1. La6PdAl2 in P-62m: ML-r2SCAN meta-GGA intraband plasma frequency 2.2 eV
2. (102)-oriented tetragonal V<sub>2</sub>In<sub>3</sub>B<sub>2</sub>Se<sub>4</sub> surface in #111: ML-r²SCAN+rVV10 γ<sub>surf</sub> 0.6 J/m2
3. tetragonal LiMn<sub>3</sub>O<sub>6</sub> in #141, manganese on the oxygen site, optimal growth conditions for forming the defect: ML-r²SCAN with HSE06 band edges (remark: further charges may be stable) defect formation energy at mid-gap 3.0 eV
4. glassy hafnium strontium lanthanum oxynitride (Sr/(Hf+Sr+La) = 0.25, La/(Hf+Sr+La) = 0.14, N/(N+O) = 0.2): ML-r²SCAN+rVV10 (remark: a learned potential made the glass) E-modulus 102 GPa
5. orthorhombic bromine in #64: ML-r2SCAN meta-GGA electron band mass 2.0 m0
6. SrFeCuSi2 in I-4m2, Si migration by the interstitial mechanism, path: the easiest: ML-r²SCAN on a learned potential's paths barrier height for migration 0.6 eV
7. monoclinic Ti<sub>2</sub>CoIrSb<sub>2</sub> in #6: ML-r2SCAN meta-GGA shear modulus μ 75 GPa
8. rhombohedral Ag<sub>2</sub>TaSbO<sub>6</sub> in #148: ML-r2SCAN meta-GGA high-frequency dielectric constant ε<sub>∞</sub> 5.1
9. cubic Ra<sub>3</sub>AcCr<sub>2</sub>Pd<sub>2</sub>O<sub>12</sub> in #224: ML-r2SCAN meta-GGA shear modulus μ 87 GPa
10. hexagonal Sr<sub>3</sub>Cu<sub>2</sub>TiO<sub>9</sub> in #186: ML-HSE06 hybrid DFT high-frequency dielectric constant ε<sub>∞</sub> 7.8
11. triclinic C<sub>10</sub>H<sub>9</sub>CoBrOS in #2: ML-HSE06 hybrid DFT predicted E<sub>gap</sub> 3.3 eV
12. BaAg2CdV2O8 in P-3, N on O's site: ML-r²SCAN with HSE06 band edges (remark: further charges may be stable) (0/-1) acceptor level above the valence band 1.5 eV
13. tetragonal NbV<sub>3</sub>Cr<sub>6</sub>Ni<sub>2</sub>Rh<sub>16</sub> in #139: ML-r2SCAN meta-GGA intraband plasma frequency 3.3 eV
14. monoclinic Th(AsO<sub>4</sub>)Br in #12, interstitial oxygen, optimal growth conditions for forming the defect: ML-r²SCAN with HSE06 band edges (remark: further charges may be stable) defect formation energy at mid-gap 2.5 eV
15. trigonal MgCr<sub>2</sub>N<sub>3</sub> in #164: ML-r2SCAN meta-GGA predicted E<sub>gap</sub> 0.0 eV
16. monolayer SnSe2 on Y(0001): ML-r²SCAN+rVV10 work of adhesion W<sub>adh</sub> for rigid separation 7.4 J/m2